Estimates, from a fitted model

ML-estimated room-temperature resistivity [microhm-centimetres]:
Ir2Al8Se (P4_2/mnm): 140
ErCo2B2: 22
Rh4Ge4Lu3: 80
Eu2Mn3Pd9As7: 90
As2CaNb2: 120
FeNiSb: 49
TiIn: 30
ErGa2Cu5: 20
AuSi: 22
Y3Ir3O11: 420
Nd2CdSi2: 70
Zr2SiGe: 48
K(OsS3)2: 240
YbPbNi2: 44
FePt2B2C: 160
Ba2Mn8B: 290
EuPdO3: 260
Co2NZn: 57
NdMn2Ge2: 120
V2AlIr: 58
Bi2Ni: 45
SmGePd3: 100
Ho3H3Se: 59
IrH: 20
LaAl0.94Si1.06: 50
LaSn2Ge: 40
Zr3SiC2: 36
TiVGa: 76
YbRu2Si (I4/mmm): 47
Hf5Sb3: 330
Zn2Hf4O: 100
Ba2Cu16As11: 63